triclinic Fe13Al2 [P-1, No. 2], neutral missing Fe atom, in the iron-rich limit | ML-DFT-r2SCAN | defect formation enthalpy ΔH_f 1.61 eV
orthorhombic ZnNiGeO4 [Cmcm, No. 63], neutral missing O atom, in the oxygen-rich limit | ML-r2SCAN+U | defect formation enthalpy ΔH_f 3.90 eV
tetragonal BaCo2Ge2 [I4/mmm, No. 139], neutral missing Ba atom, in the barium-rich limit | ML-DFT-r2SCAN | defect formation enthalpy ΔH_f 3.49 eV
SrTa2P4 [Fddd], neutral Sr vacancy, Sr-rich | ML-DFT-r2SCAN | defect formation enthalpy ΔH_f 4.59 eV
hexagonal CaIr2Tl9 [P6/mmm, No. 191], neutral missing Ca atom, in the calcium-rich limit | ML-DFT-r2SCAN | defect formation enthalpy ΔH_f 1.69 eV
monoclinic La4PTe2Se [P2/m, No. 10], neutral missing Se atom, in the selenium-rich limit | ML-r2SCAN+rVV10 | defect formation enthalpy ΔH_f 5.25 eV
orthorhombic VPd(SiO3)F2 [Pbcm, No. 57], neutral missing F atom, in the fluorine-rich limit | ML-DFT-r2SCAN | defect formation enthalpy ΔH_f 5.30 eV
Fe3Ru8 [C2/m], neutral Fe vacancy, Fe-rich | ML-DFT-r2SCAN | defect formation enthalpy ΔH_f 2.15 eV
YPdGa [P-62m], neutral Y vacancy, Y-rich | ML-DFT-r2SCAN | defect formation enthalpy ΔH_f 3.45 eV
orthorhombic nickel chromite [Ima2, No. 46], neutral missing Ni atom, in the nickel-rich limit | ML-r2SCAN+U | defect formation enthalpy ΔH_f 2.75 eV
orthorhombic WTaB3 [Cmcm, No. 63], neutral missing W atom, in the tungsten-rich limit | ML-DFT-r2SCAN | defect formation enthalpy ΔH_f 0.31 eV
cubic Mg3HfTe3 [I-43m, No. 217], neutral missing Te atom, in the tellurium-rich limit | ML-DFT-r2SCAN | defect formation enthalpy ΔH_f 3.49 eV